Rough figures, taken from calculations and perturbed at random

monoclinic HfO2 (P21/c), Mg on Hf's site next to interstitial Cu by approximate HSE06 → (−/0) level's depth below the conduction band minimum 2.16 eV